NbS2–1L-MoSSe (Se side down) interface | ML-r²SCAN+rVV10 with HSE06 band edges (remark: this method failed a lab check) | n-SBH: 1.84 eV